Estimates, from a fitted model

# ML-estimated volume per atom [Å³]; ML-estimated thermal conductivity [W/(cm K)]; ML-estimated Debye temperature [kelvin]
Ge₃K₄O₁₂Zr₂: 14.8, 0.0312, 453
Mg₃Fe₂Pb₃O₁₂: 11.8, 0.0445, 414
Cl6FeH8N2Na: 14.4, 0.0137, 277
Sr₂CeTaO₆: 14.8, 0.0189, 384
SrZn₂Bi₂: 29, 0.0186, 177
Gd₂O₅Se₂Ti₂: 15.9, 0.0244, 347
Na₁₃OsO₆: 16.3, 0.0317, 376
K₄Eu₃SbClF₁₅: 16.3, 0.0147, 270